A fitted model's guesses for known or invented materials (not first-principles results)

calcium iridium platinum phosphide (Ca2IrPt7P3) (I-4m2, tetragonal) by ML-r²SCAN -> maximum plasma frequency 3.21 eV
BaAu2Te2O6 (P-1, triclinic) by ML-r2SCAN+rVV10 -> transverse speed of sound 1.35 km/s
intermetallic SrLaGa (P63/mmc, hexagonal) by ML-r²SCAN -> Im ε_inter at ħω = 1 eV 30.6
intermetallic La10Co3RuAu2 (Cmme, orthorhombic) by ML-r²SCAN -> product of electrical resistivity ρ and carrier mean free path λ 29.5 ×10⁻¹⁶ Ω m²
CsSr(BF4)3 (Cm, monoclinic) by ML-r2SCAN + SOC -> valence-band spin splitting 0.97 meV
Zr6RhP2 (P-62m) by ML-r²SCAN -> reflectivity (450 nm) 50.9 %
Lu6UO12 (R-3) by ML-r²SCAN -> electronic contribution to the polarizability 31.0 Å³ per formula unit
intermetallic Zn5AlSn (P4/mmm, tetragonal) by ML-r²SCAN -> Im ε_inter at ħω = 1.25 eV 47.2